Estimated by a model fitted to DFT

{"formula": "TaAs (101) [I4_1md]/GeTe (11-20) [R3m] stack", "xc": "estimated r²SCAN+rVV10", "remark": "this method failed a lab check: work of separation", "work of interfacial separation [J/m²]": 1.4}
{"formula": "Cu (111) deposited on CaMoO4 (112)", "xc": "estimated r²SCAN+rVV10", "remark": "this method failed a lab check: a work of adhesion's change between two substrates", "work of separation (WoS) [J/m²]": 0.7}
{"formula": "Cr (110) deposited on ScPO4 (100)", "xc": "estimated r²SCAN+rVV10", "remark": "this method failed a lab check: a work of adhesion's change between two substrates", "work of separation (WoS) [J/m²]": 0.9}
{"formula": "I4/mcm Fe2B(101) on P4/mmm MnPd(001)", "xc": "estimated r²SCAN+rVV10", "work of interfacial separation [J/m²]": 4}
{"formula": "Mo2GaC (0001) [P6_3/mmc]/Pd7Se4 (010) [P2_12_12] stack", "xc": "estimated r²SCAN+rVV10", "work of interfacial separation [J/m²]": 3.7}
{"formula": "TaB (010) [Cmcm]/Ti2AlC (0001) [P6_3/mmc] stack", "xc": "estimated r²SCAN+rVV10", "work of interfacial separation [J/m²]": 5.4}
{"formula": "HoTl (110) [Pm-3m]/MgMoN2 (0001) [P6_3/mmc] stack", "xc": "estimated r²SCAN+rVV10", "remark": "this method failed a lab check: work of separation", "work of interfacial separation [J/m²]": 2.5}
{"formula": "I4/mmm WSi2(001) on F-43m TiPtSn(110)", "xc": "estimated r²SCAN+rVV10", "remark": "this method failed a lab check: work of separation", "work of interfacial separation [J/m²]": 3}
{"formula": "MoO2 (001) [P4_2/mnm]/BaS3 (001) [P-42_1m] stack", "xc": "estimated r²SCAN+rVV10", "remark": "this method failed a lab check: work of separation", "work of interfacial separation [J/m²]": 1.3}
{"formula": "P6/mmm LaGa2(10-12) on R-3m LiPb(10-11)", "xc": "estimated r²SCAN+rVV10", "work of interfacial separation [J/m²]": 1.5}
{"formula": "Pd2Si (10-10) [P-62m]/Ni2B (110) [I4/mcm] stack", "xc": "estimated r²SCAN+rVV10", "work of interfacial separation [J/m²]": 3.7}
{"formula": "CuAu (110) [P4/mmm]/LaAsTe (001) [Pnma] stack", "xc": "estimated r²SCAN+rVV10", "remark": "this method failed a lab check: work of separation", "work of interfacial separation [J/m²]": 1.4}
{"formula": "Pm-3m NbO(110) on Pm-3m FeRh(110)", "xc": "estimated r²SCAN+rVV10", "work of interfacial separation [J/m²]": 2.2}
{"formula": "Ta3AlC2 (0001) [P6_3/mmc]/ZrRh3 (110) [Pm-3m] stack", "xc": "estimated r²SCAN+rVV10", "work of interfacial separation [J/m²]": 5.8}
{"formula": "TaSe3 (001) [P2_1/m]/BaSnO3 (110) [Pm-3m] stack", "xc": "estimated r²SCAN+rVV10", "remark": "this method failed a lab check: work of separation", "work of interfacial separation [J/m²]": 0.9}
{"formula": "SrMoO4 (101) [I4_1/a]/Li2S (111) [Fm-3m] stack", "xc": "estimated r²SCAN+rVV10", "work of interfacial separation [J/m²]": 0.7}
{"formula": "Nb3B2 (100) [P4/mbm]/K2MgH4 (001) [I4/mmm] stack", "xc": "estimated r²SCAN+rVV10", "remark": "this method failed a lab check: work of separation", "work of interfacial separation [J/m²]": 0.8}
{"formula": "Pnnm In4Te3(010) on F-43m CdSe(110)", "xc": "estimated r²SCAN+rVV10", "work of interfacial separation [J/m²]": 0.4}
{"formula": "Pnma TiSi(110) on P6/mmm BaAg5(11-21)", "xc": "estimated r²SCAN+rVV10", "work of interfacial separation [J/m²]": 1.8}
{"formula": "Fm-3m Co(111) on R-3m CaCN2(11-20)", "xc": "estimated r²SCAN+rVV10", "remark": "this method failed a lab check: work of separation", "work of interfacial separation [J/m²]": 0.8}
{"formula": "TiSi2 (021) [Cmcm]/LiI (111) [Fm-3m] stack", "xc": "estimated r²SCAN+rVV10", "remark": "this method failed a lab check: work of separation", "work of interfacial separation [J/m²]": 0.4}
{"formula": "LaMg (100) [Pm-3m]/SrF2 (110) [Fm-3m] stack", "xc": "estimated r²SCAN+rVV10", "remark": "this method failed a lab check: work of separation", "work of interfacial separation [J/m²]": 0.9}
{"formula": "NaH (100) [Fm-3m]/RbCaF3 (100) [Pm-3m] stack", "xc": "estimated r²SCAN+rVV10", "work of interfacial separation [J/m²]": 0.4}
{"formula": "La2O3 (0001) [P-3m1]/InSe (0001) [R3m] stack", "xc": "estimated r²SCAN+rVV10", "work of interfacial separation [J/m²]": 0.4}
{"formula": "WS2 (0001) [P6_3/mmc]/MgPdF6 (0001) [R-3] stack", "xc": "estimated r²SCAN+rVV10", "work of interfacial separation [J/m²]": 0.4}
{"formula": "Nb2AlC (0001) [P6_3/mmc]/ZnGeP2 (101) [I-42d] stack", "xc": "estimated r²SCAN+rVV10", "remark": "this method failed a lab check: work of separation", "work of interfacial separation [J/m²]": 3.3}
{"formula": "C2/m Ni3Sn4(001) on R-3m Pt3Te4(0001)", "xc": "estimated r²SCAN+rVV10", "work of interfacial separation [J/m²]": 1}
{"formula": "V2AlC (0001) [P6_3/mmc]/VIr3 (111) [Pm-3m] stack", "xc": "estimated r²SCAN+rVV10", "work of interfacial separation [J/m²]": 5.9}
{"formula": "P63/mmc Hf3Al3C5(0001) on Pm-3m SrMg(111)", "xc": "estimated r²SCAN+rVV10", "work of interfacial separation [J/m²]": 2.1}
{"formula": "NbP (001) [I4_1md]/Ni3B (001) [Pnma] stack", "xc": "estimated r²SCAN+rVV10", "work of interfacial separation [J/m²]": 4.6}
{"formula": "P-62m TaN(10-10) on R-3c Cr2O3(0001)", "xc": "estimated r²SCAN+rVV10", "remark": "this method failed a lab check: work of separation", "work of interfacial separation [J/m²]": 3.4}
{"formula": "P-3m1 SiTe2(0001) on P212121 GeF2(101)", "xc": "estimated r²SCAN+rVV10", "remark": "this method failed a lab check: work of separation", "work of interfacial separation [J/m²]": 0.2}